Machine-learning estimates, not calculations

- h-BN, complex formed by F incorporated on the N sublattice and Mg incorporated on the B sublattice: estimated HSE06 pairing energy (p-type limit, EF = Ev, positive if bound) 2.14 eV
- zinc-blende Si0.5Ge0.5, complex formed by a C interstitial defect and a Li interstitial defect, ordered alloy: ML-estimated HSE06 pairing energy (n-type limit, EF = Ec, positive if bound) 1.42 eV
- HfZrO4 (space group Pc), La on Hf's site next to interstitial N, an ordered alloy: ML-estimated HSE06 pairing energy (neutral pair from neutral constituents, positive if bound) 2.34 eV
- diamond cubic Si (space group Fd-3m), interstitial Cu next to interstitial Na: estimated HSE06 pairing energy (Cu(i)^{×} + Na(i)^{•} → (Cu(i)-Na(i))^{•}, positive if bound) 0.18 eV
- zinc-blende GaAs (space group F-43m), Fe on Ga's site next to interstitial Cu: ML-predicted HSE06 pairing energy (Fe(Ga)^{×} + Cu(i)^{•} → (Fe(Ga)-Cu(i))^{•}, positive if bound) 0.29 eV
- bromellite (BeO), complex formed by N incorporated on the O sublattice and Sb incorporated on the Be sublattice: ML-predicted HSE06 pairing energy (p-type limit, EF = Ev, positive if bound) -0.81 eV
- theta-Al2O3 (space group C2/m), Cl on O's site next to Mg on Al's site: estimated HSE06 pairing energy (Cl(O)^{•} + Mg(Al)′ → (Cl(O)-Mg(Al))^{×}, positive if bound) 0.95 eV
- 4H-SiC, complex formed by Au incorporated on the C sublattice and B incorporated on the Si sublattice: estimated HSE06 pairing energy (neutral pair from neutral constituents, positive if bound) 2.79 eV